Every entry in this file is a machine-learned estimate of what the listed functional would return, not a calculated or measured result. Some random noise has been added.

What does ML-estimated HSE06 give for the incremental interstitial binding energy of Ge containing interstitial Co attached to the vacancy-centred Be2V cluster (remark: all defects neutral)? 2.4 eV.
We report the ML-estimated HSE06 trapping energy (energy released when the neutral cluster binds one more neutral interstitial) for the Zr_i defect trapped by a vacancy decorated with two Mg on adjacent substitutional sites in silicon as about 1.6 eV.
The binding energy (drop in energy from two distant neutral defects to one neutral pair) obtained with ML-estimated HSE06 for silicon with the Co-on-Si substitution sitting right next to Sc on a host lattice site is 1.9 eV.
Within the ML-estimated HSE06 approximation, the neutral complex binding energy for a vacant Ge site as a nearest neighbour of the C_Si substitutional defect in SiGe, ordered as zinc blende (the real alloy is random) takes the value -0.18 eV.
In this work, the interstitial binding energy (relative to the existing neutral cluster and a distant neutral interstitial, positive if bound) for the defect in germanium made by adding a single Na interstitial to a complex of one vacancy and four Ga on adjoining lattice sites at the ML-estimated HSE06 level is about 1.57 eV.
